| Compound | Theory | Remark | Work of separation [J/m²] |
|---|---|---|---|
| I4/m Ba2CaWO6(101) on a Cc Cu2SiSe3(010) substrate | ML-r2SCAN+rVV10 | this method failed a lab check | 0.99 |